Rh [Pm-3n], dilute Zr solute by ML-r²SCAN → enthalpy of solution from the pure element -2.41 eV
face-centered cubic Li, In at infinite dilution by ML-r²SCAN → enthalpy of solution from the pure element -0.84 eV